# Estimates from a network trained on simulations for real and hypothetical materials (not first-principles results)

Ni₅CrO₈ (nickel chromium oxide) (space group C2/m); ML-r2SCAN+U; estimated band gap: 0.15 eV